# Learned estimates of DFT results for materials that may not exist

Ba$_{2}$AlMoO$_{6}$ (I4/mmm) by ML-r2SCAN+U → average linear thermal expansion coefficient at room temperature 10.0 ppm/K
a-Sr–Ca–O–N (47.7 at.% Sr, 11.9 at.% Ca, 2 at.% O and 38.4 at.% N) by ML-r2SCAN+rVV10 (remark: a learned potential made the glass) → energy of formation ΔE$_{f}$ -0.96 eV per atom
NaGaTe2 (I-4m2) by ML-r2SCAN+D4 → shear modulus 11.1 GPa
Na4Sn3Se8 (Ccce) by ML-r2SCAN+rVV10 → electron band mass 0.42 m_0
Li$_{3}$AlF$_{6}$ (Fdd2) by ML-GW (G₀W₀@r2SCAN) → estimated bandgap energy 11.26 eV
Ca$_{3}$Al$_{2}$ (P4$_{1}$32), Ca interstitial migration, path: the easiest by ML-r2SCAN on a learned potential's paths → migration energy 0.16 eV
PtIr on a SiO$_{2}$ substrate by ML-r2SCAN (remark: a learned potential made the glass) → rigid work of separation 0.39 J/m²
fcc Pd(111)/hexagonal PbI$_{2}$(0001) [4H polytype] by ML-r2SCAN+rVV10 with HSE06 band edges (remark: this method failed a lab check) → n-type Schottky barrier 0.21 eV
Ce2Cu7Al3 (P2/m) by ML-r2SCAN → bulk resistivity at room temperature 28.2 micro-ohm cm
SrPdMoO6 (Cm) by ML-r2SCAN → r2SCAN electronic dielectric constant 5.86
GaGePTe (R3m) by ML-r2SCAN+rVV10 → estimated bandgap energy 0.24 eV
NaIn$_{2}$Pd (013) (Pnma) by ML-r2SCAN+rVV10 → γ$_{surf}$ 0.80 J/m²
a-ZnSeS (atomic ratio Zn:Se:S = 32:23:45) by ML-r2SCAN+rVV10 (remark: a learned potential made the glass) → mass density ρ$_{m}$ 3.62 g/cc
PdCoVS$_{4}$ (Imma) by ML-r2SCAN → plasma energy ħω_p 2.20 eV
Zr$_{7}$TaN$_{8}$ (Fm-3m), N vacancy diffusion, path: the easiest by ML-r2SCAN on a learned potential's paths → migration energy 2.93 eV
a-GeTeSe (atomic ratio Ge:Te:Se = 29:44:27) by ML-r2SCAN+rVV10 (remark: a learned potential made the glass) → energy of formation ΔE$_{f}$ -0.04 eV per atom
KCdCl$_{3}$ (P2$_{1}$/c) by ML-r2SCAN+rVV10 → shear modulus 9.9 GPa
Sr$_{6}$Nb$_{2}$Ga$_{3}$Ge$_{7}$ (P2$_{1}$/m) by ML-r2SCAN → estimated bandgap energy 0.00 eV
BaMgCdSb$_{2}$ (Pnma), $\mathrm{Te_{Sb}}$ defect, at the allowed chemical potentials that minimize its formation energy by ML-r2SCAN with HSE06 band edges (remark: further charges may be stable) → defect formation energy at mid-gap 0.77 eV
amorphous W52Ir48 oxide by ML-r2SCAN+rVV10 (remark: a learned potential made the glass) → modulus of elasticity in tension 52.5 GPa
Na8Li2ZnPH9 (P21/m) by ML-r2SCAN → m$_{h}$ 2.16 m_0
a-Sn–Si–Ga–O (20.4 at.% Sn, 9.8 at.% Si, 3.7 at.% Ga and 66 at.% O) by ML-r2SCAN+rVV10 (remark: a learned potential made the glass) → mass density ρ$_{m}$ 5.12 g/cc
La$_{5}$Zn$_{5}$Si (Pc) by ML-r2SCAN → formation energy from the elements -0.40 eV per atom
Li$_{2}$SiO$_{3}$(100)–In(101) interface by ML-r2SCAN+rVV10 (remark: this method failed a lab check) → work of separation (WoS) 0.35 J/m²
RaTi2O6 (P-31m), Ra migration by the vacancy mechanism, charge: 2, path: the easiest by ML-HSE06 on a learned potential's paths → migration energy 1.65 eV
cubic SrF$_{2}$(110) on rhombohedral NaLuS$_{2}$(0001), coincidence cell 2 by ML-r2SCAN+rVV10 (remark: this method failed a lab check) → work of interfacial separation 0.72 J/m²
Sr$_{4}$Re$_{6}$B$_{19}$ (I23) by ML-r2SCAN, quasi-harmonic to first order → direction-averaged linear expansion coefficient α$_{L}$(300 K) computed with the r2SCAN functional 5.4 ppm/K
LiF (P6$_{3}$/mmc) by ML-r2SCAN+rVV10 → formation energy from the elements -3.17 eV per atom
CdTi(AsO$_{4}$)$_{2}$ (C2/m) by ML-r2SCAN+rVV10, averaged at 300 K → average effective mass of holes 2.34 m_0
Li$_{4}$SbNb$_{3}$O$_{12}$ (R3), Li vacancy diffusion, ion charge: 1, path: the easiest by ML-r2SCAN on a learned potential's paths → migration energy 1.28 eV
amorphous Hf68W32 oxide by ML-r2SCAN (remark: a learned potential made the glass) → static dielectric constant 15.1
UBiNi (P-62c) by ML-r2SCAN, quasi-harmonic to first order → direction-averaged linear expansion coefficient α$_{L}$(300 K) computed with the r2SCAN functional 12.2 ppm/K